# Estimates from a network trained on simulations for possibly hypothetical materials (not calculations)

Task: estimate the ML-hybrid DFT (HSE06) result for the (111) surface plane of antifluorite Ca₂Si (from the bulk band edges).
Answer: conduction band minimum below the vacuum level 1.95 eV

Task: estimate the ML-hybrid DFT (HSE06) result for the (0001) surface plane of trigonal Mg₄SrBaAs₄ [P3̄m1, #164] (from the bulk band edges).
Answer: conduction band minimum below the vacuum level 2.26 eV

Q: What does ML-hybrid DFT (HSE06) give for the (131) surface of Mo3TeS5 [Cmc21] (from the bulk band edges)?
A: The conduction band minimum below the vacuum level is 4.30 eV.

Task: estimate the ML-DFT (r2SCAN) result for the (112) surface plane of tetragonal Sc₂Ba₃O₅S [P4/mmm, #123] (from the bulk band edges).
Answer: conduction band minimum below the vacuum level -0.18 eV

Task: estimate the ML-r2SCAN+rVV10 result for the (0001) surface of Ag3AuS2 [R32] (from the bulk band edges).
Answer: conduction band minimum below the vacuum level 4.41 eV

Q: What does ML-DFT (r2SCAN) give for the (001) surface plane of monoclinic CdBON [P2₁/c, #14] (from the bulk band edges)?
A: The conduction band minimum below the vacuum level is 3.49 eV.

Task: estimate the ML-DFT (r2SCAN) result for the (010) surface plane of monoclinic Be₄HgTeSe₃ [Cm, #8] (from the bulk band edges).
Answer: conduction band minimum below the vacuum level 3.42 eV

Task: estimate the ML-r2SCAN+rVV10 result for the (132) surface plane of triclinic GaBi₂S₂BrCl₄ [P1̄, #2] (from the bulk band edges).
Answer: conduction band minimum below the vacuum level 5.02 eV

Q: What does ML-DFT (r2SCAN) give for the (010) surface plane of orthorhombic V₂BaO₆ [Pbam, #55] (from the bulk band edges)?
A: The conduction band minimum below the vacuum level is 4.07 eV.

Q: What does ML-DFT (r2SCAN) give for the (131) surface plane of orthorhombic Ta₂CaO₆ [Pbcn, #60] (from the bulk band edges)?
A: The conduction band minimum below the vacuum level is 3.07 eV.

Task: estimate the ML-r2SCAN+rVV10 result for the (100) surface plane of cubic PbNiScLi [F4̄3m, #216] (from the bulk band edges).
Answer: conduction band minimum below the vacuum level 2.86 eV

Q: What does ML-r2SCAN+rVV10 give for the (100) surface plane of cubic ordered Cd₀.₂₅Zn₀.₇₅S [P4̄3m, #215] (from the bulk band edges)?
A: The conduction band minimum below the vacuum level is 3.58 eV.

Task: estimate the ML-hybrid DFT (HSE06) result for the (100) surface plane of cubic ordered Sn₀.₅Si₀.₅ [F4̄3m, #216] (from the bulk band edges).
Answer: conduction band minimum below the vacuum level 3.90 eV

Task: estimate the ML-hybrid DFT (HSE06) result for the (100) surface plane of monoclinic GdKGeO₄ [P2₁, #4] (from the bulk band edges).
Answer: conduction band minimum below the vacuum level -0.27 eV

Task: estimate the ML-hybrid DFT (HSE06) result for the (201) surface plane of tetragonal K₃SiF₇ [P4/mbm, #127] (from the bulk band edges).
Answer: conduction band minimum below the vacuum level -0.58 eV

Task: estimate the ML-hybrid DFT (HSE06) result for the (101) surface plane of orthorhombic AlRb₂F₅ [Pnma, #62] (from the bulk band edges).
Answer: conduction band minimum below the vacuum level -0.48 eV